Estimates, from a fitted model

Each compound, then its ML-estimated formation enthalpy [eV/atom]
Ti2B = -0.57
In7Ge3 = -0.01
Si3Ni2 = -0.35
ZnMo6O13 = -1.99
RbC8Br3N6 = 0.32
Fm-3m Cs2RbGdCl6 = -2.46
K0.8Na0.2Cl = -2.24
HfTi2O6 = -3.44
TlHg2Te2 = -0.19
BTi3 (#165) = -0.40
PtCo2 = -0.10
Cr6GeTe10 (#166) = -0.36
Rb2SmMnBr7 = -1.91
NdH12C3 = -0.24
Se2GeH4O10 = -1.07
TbH3 = -0.63
NaMn4AlV2O11 = -2.42
Sr7Ni3 = -0.03
Rb2NaCeCl6 = -2.44
NbAl1.22Cu0.78 = -0.40
MgRu2P6SO22 = -2.10
NbO12 = -0.46
RuO4 = -0.64
In3As2 = -0.18
Sc2Ni3 (#194) = -0.49
Na3Ca6N5 = -0.65
Co0.768Hf0.192Nb3S6 = -1.22
MgPtBr6 = -0.88
Zn3F8 = -2.24
Zn1.13As0.03Sb0.97 = -0.10
CsH2OCl = -1.50
AgHgI3 = -0.34